# Output of a DFT surrogate for known or invented materials (not calculations)

With ML-r²SCAN, we obtain for Ta₃MnFe₃AuN₆ (space group #8) (remark: without LO-TO splitting) a highest optical phonon frequency at Γ of 719 cm⁻¹.
Calculations on HfZr₂Sc₉O₁₂ (space group #156) with ML-r²SCAN (remark: without LO-TO splitting) yield a highest optical phonon frequency at Γ of 579 cm⁻¹.
With ML-r2SCANh, we obtain for Mg₃ScN₃ (space group #214) (remark: without LO-TO splitting) a highest optical phonon frequency at Γ of 679 cm⁻¹.
Calculations on CaGe(AsO₄)₂ (space group #12) with ML-r²SCAN (remark: without LO-TO splitting) yield a highest optical phonon frequency at Γ of 968 cm⁻¹.
With ML-r²SCAN, we obtain for LaYMgPb₂Au₄O₁₄ (space group #11) (remark: without LO-TO splitting) a highest optical phonon frequency at Γ of 667 cm⁻¹.
With ML-r2SCANh, we obtain for BaZr₂O₅ (space group #46) (remark: without LO-TO splitting) a highest optical phonon frequency at Γ of 793 cm⁻¹.
With ML-r2SCAN+rVV10, we obtain for PbEr2S4 (space group Pnma) (remark: without LO-TO splitting) a highest optical phonon frequency at Γ of 338 cm⁻¹.
Calculations on Cu₄GeO₄ (space group #71) with ML-HSE06 (remark: without LO-TO splitting) yield a highest optical phonon frequency at Γ of 793 cm⁻¹.
With ML-r²SCAN, we obtain for Tm3Co2Si7 (space group Cmmm) (remark: without LO-TO splitting) a highest optical phonon frequency at Γ of 438 cm⁻¹.
With ML-r2SCANh, we obtain for CaPbFeGaO5 (space group P212121) (remark: without LO-TO splitting) a highest optical phonon frequency at Γ of 729 cm⁻¹.
With ML-r²SCAN, we obtain for C₁₉H₁₅NOS₂ (space group #4) (remark: without LO-TO splitting) a highest optical phonon frequency at Γ of 3159 cm⁻¹.
Calculations on Ca₂P₂O₇ (space group #12) with ML-HSE06 (remark: without LO-TO splitting) yield a highest optical phonon frequency at Γ of 1191 cm⁻¹.
Calculations on CaCuAgBS₄ (space group #122) with ML-HSE06 (remark: without LO-TO splitting) yield a highest optical phonon frequency at Γ of 642 cm⁻¹.
Calculations on Cu7Ni (space group P4/mmm) with ML-r²SCAN (remark: without LO-TO splitting) yield a highest optical phonon frequency at Γ of 268 cm⁻¹.
With ML-r²SCAN, we obtain for Ba₅Y₈Zn₄O₂₁ (space group #139) (remark: without LO-TO splitting) a highest optical phonon frequency at Γ of 662 cm⁻¹.
With ML-r²SCAN, we obtain for AgSn₃GeP₆O₂₄ (space group #12) (remark: without LO-TO splitting) a highest optical phonon frequency at Γ of 1229 cm⁻¹.